yttrium palladium silicide (YPd2Si) (Cmcm, orthorhombic) | ML-DFT (r2SCAN) | plasma frequency 3.87 eV
BaNi2AsP (I4mm) | ML-DFT (r2SCAN) | plasma frequency 4.59 eV
FeTiAsSe2 (Pm, monoclinic) | ML-r2SCAN+rVV10 | plasma frequency 1.56 eV
titanium copper nickel telluride (Ti4CuNi6Te20) (F-43m, cubic) | ML-DFT (r2SCAN) | plasma energy ħω_p (r2SCAN) 1.68 eV
ScYAl3 (Cmcm) | ML-DFT (r2SCAN) | plasma frequency 3.41 eV
BiBSbO6 (P-31c) | ML-DFT (r2SCAN) | plasma frequency 2.47 eV
titanium silicide (Ti6Si5) (I4mm, tetragonal) | ML-DFT (r2SCAN) | plasma energy ħω_p (r2SCAN) 2.29 eV
intermetallic YScNi10 (Pmmm, orthorhombic) | ML-DFT (r2SCAN) | plasma frequency 4.15 eV
Y4Ni9P4Se3 (Imm2, orthorhombic) | ML-r2SCAN, from the Fermi surface | average plasma frequency 2.23 eV
intermetallic Ca10Cu5Ag4Pd6 (Immm, orthorhombic) | ML-DFT (r2SCAN) | plasma frequency 3.66 eV
NiNb8PSe8 (Pba2) | ML-r2SCAN+rVV10, from the Fermi surface | average plasma frequency 1.67 eV
intermetallic Y3In5 (Cmcm, orthorhombic) | ML-DFT (r2SCAN) | plasma frequency 3.10 eV
intermetallic Zr2VRe3 (P63/mmc, hexagonal) | ML-DFT (r2SCAN) | plasma frequency 3.61 eV
Ta6Fe5Ni (Immm) | ML-DFT (r2SCAN) | plasma frequency 3.98 eV
titanium cobalt boride (Ti3CoB) (Cmcm, orthorhombic) | ML-DFT (r2SCAN) | plasma frequency 2.30 eV
intermetallic MgYAl (F-43m, cubic) | ML-DFT (r2SCAN) | plasma frequency 1.31 eV